# Neural-network predictions for possibly hypothetical materials

When amorphous Mo37Cu35Al28 is calculated with ML-DFT-r2SCAN (remark: a learned potential made the glass), the formation energy is 0.1 eV/atom.
We ran ML-r2SCAN+rVV10 on the (010) surface of orthorhombic Cu2Rb2Te4Zr [C222] and found that its VBM depth below vacuum is 2.2 eV.
When a-Si19Ge13.1Ca2.6Nb1.8O47.6N15.9 is calculated with ML-r2SCAN+rVV10 (remark: a learned potential made the glass), the formation energy is -2.1 eV/atom.
When AlF3(01−12) with a Pt3Sn(111) overlayer is calculated with ML-r2SCAN+rVV10 with HSE06 band edges, the n-SBH is 2.2 eV.
We ran ML-DFT-r2SCAN on the (01-18) surface of Ba4Y2Mn21 [R-3m] and found that its vacuum work function is 2.9 eV.
We ran ML-r2SCAN+rVV10 on a-GeSeS (atomic ratio Ge:Se:S = 36:24:40) (remark: a learned potential made the glass) and found that its mass density is 3.4 g/cm3.
When monoclinic Ag2BaF6Mg [P2_1/c] is calculated with ML-DFT-r2SCAN, the shear modulus G is 17 GPa.
When Mn-doped Cu at 500 K is calculated with ML-DFT-r2SCAN, the grain boundary segregation free energy is -0.2 eV.